Estimates from a network trained on simulations for materials that may not exist.

When amorphous Ni0.62P0.35Ta0.03 is calculated with ML-r²SCAN (remark: a learned potential made the glass), the density (d) is 7.37 g/cm³.

When a-La2Be2O5/GaN is calculated with ML-r2SCAN with hybrid band edges (remark: a learned potential made the glass; this method failed a lab check), the electron barrier height is 1.91 eV.

We ran ML-r²SCAN on RbAg3Sb2S5 in R-3 and found that its effective hole mass is 1.38 m_0.

When Sr2CaSe4 (201) in C222 is calculated with ML-r2SCAN+rVV10, the surface energy is 0.54 J/m².

When a film of cubic MgSe(100) on NaCl-type ThGe(100) is calculated with ML-r2SCAN+rVV10 (remark: this method failed a lab check), the ideal work of separation is 0.80 J/m².

We ran ML-DD-RSH-CAM on interstitial La in LaOCl in P4/nmm (remark: further charges may be stable) and found that its (0/+) donor level above the valence band is 5.62 eV.

When ZrTi2Zn in P4/mmm is calculated with ML-r²SCAN, the Drude plasma energy ħΩ_p is 2.61 eV.

When amorphous Si92Al6Ta2 oxynitride with 36% N is calculated with ML-r²SCAN (remark: a learned potential made the glass), the energy of formation is -2.14 eV atom⁻¹.

We ran ML-r²SCAN on Li9In2N5 in P-1 and found that its static dielectric constant is 15.4.

We ran ML-HSE06 + SOC on the Hg0.625Mg0.375Se–CdSe heterointerface on Hg0.625Mg0.375Se(001) (remark: this method failed a lab check) and found that its conduction band discontinuity ΔE_c (positive if higher in CdSe) is 0.35 eV.

When V3Si on a 3C-SiC(001) substrate is calculated with ML-r2SCAN with HSE06 band edges (remark: this method failed a lab check), the n-SBH is 0.30 eV.

When SrHfO3/Ba0.5Pb0.5TiO3 on SrHfO3(001) is calculated with an ML model of a dielectric-dependent hybrid + SOC (remark: this method failed a lab check), the valence band discontinuity ΔE_v (positive if higher in SrHfO3) is -1.30 eV.

We ran ML-r2SCAN+U on Mn2Al2Cd2Ni2O11 in C2/c (at a temperature of 300 K) and found that its κ_lat without phonon-isotope scattering is 8.4 W/(m·K).

We ran ML-r2SCANh on Ru12Hg6CrSi5Te12S12 in C2 and found that its formation energy per atom is -0.41 eV atom⁻¹.

We ran ML-r2SCAN+rVV10 on amorphous Sn49Zn26Mg25 oxide (remark: a learned potential made the glass) and found that its density (d) is 5.75 g/cm³.

When 1L-BiOBr supported on NiTe2 is calculated with ML-r2SCAN+rVV10, the unrelaxed W_sep is 0.24 J/m².

When amorphous Ge0.44Se0.37Te0.19 is calculated with ML-r2SCAN+rVV10 (remark: a learned potential made the glass), the density (d) is 4.92 g/cm³.

When Y(0001) on LaOCl(001) (matlockite structure) is calculated with ML-r2SCAN+rVV10 (remark: this method failed a lab check), the ideal work of separation is 0.79 J/m².

When In4AsP3 (110) in I-42m is calculated with ML-r²SCAN, the fluorine adsorption energy calculated with the r²SCAN functional is -0.42 eV.

When the (100) surface of BAs (boron arsenide) in F-43m is calculated with ML-r2SCAN+rVV10, the valence band maximum below the vacuum level is 5.21 eV.

When Cs5InMo4O16 in C2/c is calculated with ML-r²SCAN, the estimated VBM–CBM gap is 4.44 eV.

When Sc2SiO5 in C2/c is calculated with ML-HSE06, the estimated VBM–CBM gap is 6.41 eV.

When La6CTe3S2 in C2/m is calculated with ML-r²SCAN, the Drude plasma energy ħΩ_p is 2.51 eV.

When YTiV4P6Rh3 in R3m is calculated with ML-r²SCAN, the Drude plasma energy ħΩ_p is 1.69 eV.

We ran ML-r2SCAN+D3 on amorphous Te0.74Ga0.19Ge0.07 (remark: a learned potential made the glass) and found that its energy of formation is -0.08 eV atom⁻¹.

When NiSb on a 4H-SiC(0001) substrate is calculated with ML-r²SCAN, the interfacial energy γ is 1.57 J/m².

When monoclinic AlGa3N4(010) [wurtzite (11-20)] grown on cubic CdSe(110) is calculated with ML-r2SCAN+rVV10 with HSE06 band edges, the valence band discontinuity ΔE_v (positive if higher in AlGa3N4) is -0.66 eV.

We ran ML-r²SCAN on ZnCuSiPd in P42/mmc and found that its shear modulus μ is 35.6 GPa.

We ran an ML model of a learned potential on amorphous Ge32Ga8S41Te19 and found that its mass per unit volume is 3.96 g/cm³.

When C12H8Cl2MnO4Se8 in P-1 is calculated with ML-r2SCAN+rVV10, the shear modulus μ is 6.6 GPa.

We ran ML-r2SCAN+rVV10 on K2Sn2SbAs in P3m1 and found that its electron band mass is 0.223 m_0.

When the interface between CuZn(110) and ZrO2(100) (polar orthorhombic hafnia type) is calculated with ML-r2SCAN+rVV10 (remark: this method failed a lab check), the ideal work of separation is 0.85 J/m².